Estimated by a model fitted to DFT

Formula, Case, Method, Association energy (energy released on pairing) for neutral defects [eV]
corundum (Al₂O₃), defect pair of an oxygen interstitial and oxygen-site sulfur, ML-DFT-HSE06, 0.92